Estimates for ideal, clean interfaces

## cubic CoSi(100)/cubic CdSe(110)
ML-r2SCAN+rVV10 results
remark: this method failed a lab check: work of separation
ideal work of separation (W_sep): 0.99 J/m2

## tetragonal NbAs(001)/cubic NbO(100)
ML-r2SCAN+rVV10 results
ideal work of separation (W_sep): 4.03 J/m2

## tetragonal NdOBr(001)/orthorhombic PbBr₂(001)
ML-r2SCAN+rVV10 results
ideal work of separation (W_sep): 0.25 J/m2

## Fd-3m YRh2(111) on P63mc BeO(0001)A
ML-r2SCAN+rVV10 results
remark: this method failed a lab check: work of separation
ideal work of separation (W_sep): 2.76 J/m2

## rhombohedral HgIn(011̄2)/monoclinic TaON(100)
ML-r2SCAN+rVV10 results
remark: this method failed a lab check: work of separation
ideal work of separation (W_sep): 0.82 J/m2

## antifluorite Ir₂P(100)/orthorhombic CuSbS₂(001)
ML-r2SCAN+rVV10 results
remark: this method failed a lab check: work of separation
ideal work of separation (W_sep): 2.75 J/m2

## trigonal ThCu₂P₂(0001)/B3 BeTe(111)B
ML-r2SCAN+rVV10 results
ideal work of separation (W_sep): 1.07 J/m2

## C2/c Ta6S(100) on Fd-3m Y2Ti2O7(110)
ML-r2SCAN+rVV10 results
remark: this method failed a lab check: work of separation
ideal work of separation (W_sep): 1.5 J/m2

## I4/mmm Y2BiO2(101) on I4/mcm W2B(211)
ML-r2SCAN+rVV10 results
ideal work of separation (W_sep): 1.85 J/m2

## Au(111) coating on PbWO₄(101)
ML-r2SCAN+rVV10 results
remark: this method failed a lab check: a work of adhesion's change between two substrates
separation work: 0.56 J/m2

## cubic InAs(100)/cubic TbNiSb(110)
ML-r2SCAN+rVV10 results
ideal work of separation (W_sep): 1.47 J/m2

## R-3m B6As(0001) on R-3 CrBr3(0001)
ML-r2SCAN+rVV10 results
ideal work of separation (W_sep): 0.29 J/m2

## cubic RuAl(100)/monoclinic CuAl(112̄)
ML-r2SCAN+rVV10 results
ideal work of separation (W_sep): 5.37 J/m2

## tetragonal Mo₃B₂(110)/β-BeO₂H₂(101)
ML-r2SCAN+rVV10 results
remark: this method failed a lab check: work of separation
ideal work of separation (W_sep): 0.8 J/m2

## orthorhombic Fe₃C(110)/cubic GaSb(100)
ML-r2SCAN+rVV10 results
remark: this method failed a lab check: work of separation
ideal work of separation (W_sep): 2.12 J/m2

## P63/mmc Mg(0001) on Im-3m Cs(110)
ML-r2SCAN+rVV10 results
ideal work of separation (W_sep): 0.48 J/m2